Estimates, from a fitted model

Panel (b): AgGa5S8, room-temperature ML-estimated conduction-band effective mass 0.269 free electron masses. The ML-estimated effective mass of electrons of Dy3V2S7, for what it's worth, is 1.96 m_e.